A fitted model's guesses

We ran ML-hybrid DFT (HSE06) on KLi4LaSi2N10 (P21) and found that its estimated energy band gap is 3.43 eV. When BeCd2HgTe4 (I-4, No. 82) is calculated with ML-r2SCAN+rVV10 (remark: without LO-TO splitting), the maximum zone-center phonon frequency (no LO-TO splitting) is 406 cm-1.